formula	symmetry	theory	phonon free energy F_ph(298 K) [meV per atom]
monoclinic SrCdP4O12	P21/c	ML-r2SCAN	69
orthorhombic CaBa2PN	Cmcm	ML-r2SCAN	-30
rhombohedral AgTi2(TaO4)3	R-3c	ML-r2SCAN	34
Li2Y2Mg2NiPd	P-4	ML-r2SCAN	-17